Estimated by a model fitted to DFT

{"formula": "Sc(0001)/KCl(110)", "xc": "ML-predicted r2SCAN+rVV10", "remark": "this method failed a lab check: a work of adhesion's change between two substrates", "W_sep [J/m²]": 0.72}
{"formula": "film of Cu3Au(100) on Ni3Sn4(001)", "xc": "ML-predicted r2SCAN+rVV10", "W_sep [J/m²]": 2.62}
{"formula": "Mg(0001)/Li3PO4(010)", "xc": "ML-predicted r2SCAN+rVV10", "remark": "this method failed a lab check: a work of adhesion's change between two substrates", "W_sep [J/m²]": 0.42}
{"formula": "P63/mmc TiSe(10-10) on F-43m CuCl(110)", "xc": "ML-predicted r2SCAN+rVV10", "remark": "this method failed a lab check: work of separation", "W_sep [J/m²]": 0.25}
{"formula": "film of CdF2(110) on CaPtO3(110)", "xc": "ML-predicted r2SCAN+rVV10", "W_sep [J/m²]": 1.62}
{"formula": "Pm-3m ScPt3(110) on P213 CoSi(110)", "xc": "ML-predicted r2SCAN+rVV10", "W_sep [J/m²]": 3.98}
{"formula": "P-4m2 CdZnTe2(001) [zincblende (100)] on Fm-3m PbSe(100)", "xc": "ML-predicted r2SCAN+rVV10", "W_sep [J/m²]": 0.57}
{"formula": "film of YPt2(110) on Y2BiO2(001)", "xc": "ML-predicted r2SCAN+rVV10", "W_sep [J/m²]": 3}